Predictions of a model fitted to DFT for materials that may not exist:

The (101) facet of GeH2 in P2_12_12_1 (from the bulk band edges) was studied in ML-DFT-r2SCAN, where its ionization energy equals 5.89 eV. The (211) facet of stannite-type Cu2ZnSnS4 (from the bulk band edges) was studied in ML-DFT-HSE06, where its ionization energy equals 5.84 eV. Within ML-DFT-r2SCAN, the (20-1) surface of Bi7AlSi8O28 in C2 (from the bulk band edges) is found to have an ionization energy of 6.74 eV. Within ML-DFT-HSE06, the (100) surface of SrSiS3 in C2/m (from the bulk band edges) is found to have an ionization energy of 6.58 eV. The (001) facet of La3ThO6I in Cmcm (from the bulk band edges) was studied in ML-DFT-HSE06, where its ionization energy equals 6.43 eV. Within ML-DFT-HSE06, the (10-11) surface of BaDy6Ti6MoO25 in R-3m (from the bulk band edges) (remark: 4f levels left out) is found to have an ionization energy of 7.43 eV. The (100) surface of PbZrS3 in Amm2 (from the bulk band edges) was studied in ML-DFT-r2SCAN, where its ionization energy equals 5.37 eV. The (100) facet of SeO2 in P-1 (from the bulk band edges) was studied in ML-r2SCAN+rVV10, where its ionization energy equals 7.19 eV. The (310) facet of ThZr3Ag8F30 in Cm (from the bulk band edges) was studied in ML-DFT-r2SCAN, where its ionization energy equals 7.55 eV. The (001) facet of M'-ErTaO4 (from the bulk band edges) was studied in ML-DFT-HSE06 (remark: 4f levels left out), where its ionization energy equals 8.77 eV. The (31-1) facet of Cr(HF4)2 in C2/c (from the bulk band edges) was studied in ML-r2SCAN+U, where its ionization energy equals 9.93 eV. Within ML-DFT-r2SCAN, the (103) facet of SrMnSbBr in P4/nmm (from the bulk band edges) is found to have an ionization energy of 3.90 eV. Within ML-DFT-HSE06, the (102) facet of CaCu2Sc2O6 in I4/mmm (from the bulk band edges) is found to have an ionization energy of 5.57 eV. Within ML-DFT-r2SCAN, the (001) facet of Ti3SnO8 in P-42_1m (from the bulk band edges) is found to have an ionization energy of 7.08 eV. Within ML-DFT-HSE06, the (131) facet of Ca5V3O12F in P-1 (from the bulk band edges) is found to have an ionization energy of 8.07 eV. The (0001) facet of CaRe2O8 in P-3m1 (from the bulk band edges) was studied in ML-r2SCAN+rVV10, where its ionization energy equals 9.19 eV. The (100) surface of Ba2YAlS5 in Cmc21 (from the bulk band edges) was studied in ML-DFT-r2SCAN, where its ionization energy equals 5.12 eV. The (001) facet of SrBiO3 in C2/m (from the bulk band edges) was studied in ML-DFT-r2SCAN, where its ionization energy equals 3.67 eV. Within ML-DFT-HSE06, the (10-14) facet of rhombohedral SmAlO3 (from the bulk band edges) (remark: 4f levels left out) is found to have an ionization energy of 7.86 eV. Within ML-DFT-HSE06, the (10-2) surface of Ca2GeIrO6 in P21/c (from the bulk band edges) is found to have an ionization energy of 5.27 eV. Within ML-DFT-HSE06, the (11-22) surface of CaSiSO6 in P312 (from the bulk band edges) is found to have an ionization energy of 8.98 eV. The (100) facet of BeAu2SiS4 in I222 (from the bulk band edges) was studied in ML-r2SCAN+rVV10, where its ionization energy equals 5.66 eV. The (10-1) surface of CaNiGe2As4O16 in P21 (from the bulk band edges) was studied in ML-DFT-HSE06, where its ionization energy equals 9.33 eV. Within ML-DFT-HSE06, the (010) facet of Be3WN4 in Pmn2_1 (from the bulk band edges) is found to have an ionization energy of 6.70 eV.